Approximate values from a learned model (not first-principles results)

- SrCaFeNbO6 (No. 15), Ca vacancy migration, ion charge: 2, path: the easiest: ML-HSE06 on a learned potential's paths activation barrier for hopping 2.8 eV
- beryllium silicon nitride (BeSiN2) (No. 33), Be vacancy migration, ion charge: 2, path: the easiest: ML-r²SCAN on a learned potential's paths activation barrier for hopping 2.0 eV
- beryllium oxide (BeO) (No. 57), Be vacancy migration, ion charge: 2, path: the easiest: ML-r²SCAN+rVV10 on a learned potential's paths activation barrier for hopping 1.1 eV
- Cu4CdMgSn2S8 (No. 111), interstitial Cu (Cu_i) diffusion, ion charge: 1, path: the easiest: ML-HSE06 on a learned potential's paths activation barrier for hopping 0.2 eV
- Pa4Zr2P (Fd-3m), P migration by the vacancy mechanism, path: the easiest: ML-r²SCAN on a learned potential's paths activation barrier for hopping 2.6 eV
- lithium orthotantalate (Li3TaO4) (No. 217), Li vacancy migration, ion charge: 1, path: the easiest: ML-r²SCAN on a learned potential's paths activation barrier for hopping 0.5 eV
- InSbTe3 (No. 62), In vacancy migration, ion charge: 3, path: the easiest: ML-HSE06 on a learned potential's paths activation barrier for hopping 1.0 eV
- barium nickel tungstate (Ba2NiWO6) (No. 225), O vacancy migration, ion charge: -2, path: the easiest: ML-r²SCAN+U on a learned potential's paths activation barrier for hopping 1.5 eV